| formula | symmetry | functional | optical birefringence at 589 nm |
|---|---|---|---|
| orthorhombic BaZnS$_{2}$ | Pna2$_{1}$, No. 33 | ML-r2SCAN shifted to the HSE06 gap | 0.056 |
| C2H6CsNO4S2 | P21/c | ML-r2SCAN+rVV10 shifted to the HSE06 gap | 0.0136 |
| tetragonal Zn(NH$_{2}$)F | I4mm, No. 107 | ML-r2SCAN shifted to the HSE06 gap | 0.037 |
| monoclinic Hf$_{3}$OS$_{5}$ | P2$_{1}$/m, No. 11 | ML-r2SCAN shifted to the HSE06 gap with spin–orbit coupling | 0.35 |